CuAu2Zn (space group Fm-3m)
functional: ML-DFT (r2SCAN)
speed of sound (longitudinal): 3.5 km s⁻¹

SrTi2Si2O9 (space group P2_1/m)
functional: ML-DFT (r2SCAN)
speed of sound (longitudinal): 7.1 km s⁻¹

Cs3Pd7S2 (space group I4/m)
functional: ML-DFT (r2SCAN)
speed of sound (longitudinal): 2.9 km s⁻¹

Ba15Zr3Ni2Ge2C15 (space group C2/m)
functional: ML-DFT (r2SCAN)
speed of sound (longitudinal): 3.7 km s⁻¹

HoRhSi (space group Pnma)
functional: ML-DFT (r2SCAN)
speed of sound (longitudinal): 4.9 km s⁻¹

YCu4Al8Si (space group I4/mmm)
functional: ML-DFT (r2SCAN)
speed of sound (longitudinal): 6.8 km s⁻¹

Ni2Zn2Al (space group Imma)
functional: ML-DFT (r2SCAN)
speed of sound (longitudinal): 5.7 km s⁻¹

HgSb (space group Pbca)
functional: ML-r2SCAN+rVV10
speed of sound (longitudinal): 2.7 km s⁻¹

Ga2IrGe (space group P6_3/mmc)
functional: ML-DFT (r2SCAN)
speed of sound (longitudinal): 4.5 km s⁻¹

Sr6Ge3SeS17 (space group C2/m)
functional: ML-r2SCAN+rVV10
speed of sound (longitudinal): 4.1 km s⁻¹

GdBiTe3 (space group R-3)
functional: ML-DFT (r2SCAN)
speed of sound (longitudinal): 2.8 km s⁻¹

Sc6MgCo2 (space group Immm)
functional: ML-DFT (r2SCAN)
speed of sound (longitudinal): 5.2 km s⁻¹